Approximate values from a learned model for known or invented materials:

At the ML-r2SCAN meta-GGA level, Li6O2Te (Pnma) shows an ε(0) of 12.7. At the ML-PBE0 level, LuZn3Sn3F21 (Cmc21) shows an ε(0) of 6.19. According to ML-r²SCAN and r²SCAN+rVV10, Pb2S5 (P1) has an ε(0) of 42.2. According to ML-r2SCAN meta-GGA, Ca4Ga6O12Te (I-43m) has an ε(0) of 8.8. According to ML-r²SCAN+U and HSE06, LiMgZn2GaO5 (P21) has an ε(0) of 7.3. At the ML-r2SCAN meta-GGA level, Sr2P2O6 (P21/c) shows an ε(0) of 7.2. According to ML-HSEsol, Ac2H2TeSe (P-3m1) has an ε(0) of 15.1. At the ML-r²SCAN and r²SCAN+rVV10 level, Ba2ZnPN (P21/m) shows an ε(0) of 22.5. At the ML-r2SCAN meta-GGA level, Sc2SiS6 (I41/amd) shows an ε(0) of 13.2. According to ML-r²SCAN and r²SCAN+rVV10, LiAg2Bi3S6 (Cm) has an ε(0) of 71. At the ML-r²SCANh level, Nb4Te3S3I4Br4 (P212121) shows an ε(0) of 7.3. According to ML-r2SCAN meta-GGA, Hf2ZrO6 (P-1) has an ε(0) of 17.8. According to ML-r2SCAN meta-GGA, KLiThTeO6 (Fm-3m) has an ε(0) of 17.2. According to ML-r²SCAN and r²SCAN+rVV10, CsY7Tl7CuTe15 (C2/c) has an ε(0) of 24.3. According to ML-r²SCAN and r²SCAN+rVV10, BaTmCuS3 (Pnma) has an ε(0) of 13.5. At the ML-r²SCAN and r²SCAN+rVV10 level, YSbSe3 (P21/m) shows an ε(0) of 19.5. According to ML-r²SCAN+U+rVV10 and PBEsol+U, La(SO4)2 (C2/m) has an ε(0) of 9.6. At the ML-HSE06 hybrid DFT level, KCu2ScB2Te6 (P-3) shows an ε(0) of 9.9. According to ML-r²SCAN+rVV10, Li2Pb2Se3 (R-3m) has an ε(0) of 78. At the ML-r2SCAN meta-GGA level, Ra2RhNbO6 (Immm) shows an ε(0) of 29.9. At the ML-r²SCAN and HSE06 level, FeGaIrO6 (C2/c) shows an ε(0) of 29.0. According to ML-r²SCAN+U, with HSE06's ε∞, NaMg2NbFe2BiO9 (P21/c) has an ε(0) of 27.4. According to ML-r²SCAN+U and HSE06, Cs2NiF5 (P4/mmm) has an ε(0) of 5.54. At the ML-r²SCANh level, YPO4 (I41/amd) shows an ε(0) of 8.3. According to ML-r²SCAN and r²SCAN+rVV10, Ba3CaTe4 (Cmmm) has an ε(0) of 12.0. At the ML-r2SCAN meta-GGA level, CaAlH5 (P21/c) shows an ε(0) of 11.7. At the ML-r2SCAN meta-GGA level, Ba2CuTeO6 (C2/m) shows an ε(0) of 16.1. At the ML-r²SCAN+rVV10 and HSE06 level, RbTmCoS3 (Cmcm) shows an ε(0) of 10.2. At the ML-r²SCAN and r²SCAN+rVV10 level, BiAlTe3 (Ama2) shows an ε(0) of 17.9. According to ML-PBEsol+U, MnCr2O4 (Fd-3m) has an ε(0) of 10.6. According to ML-r2SCAN meta-GGA, BiOCl (I4/mmm) has an ε(0) of 38.9. At the ML-r²SCANh level, Si2C (P43212) shows an ε(0) of 14.5.